the magnesium gallium chromium oxide MgGaCrO₄ (space group P4₁22) was studied in ML-r2SCAN+U and HSE06, where its highest polar LO phonon frequency equals 749 cm⁻¹. the lanthanum cobalt nickel arsenide LaCoNiAs₂ (space group P4/nmm) was studied in ML-DFT-r2SCAN, where its wavelength of the dip in R(λ) equals 554 nm.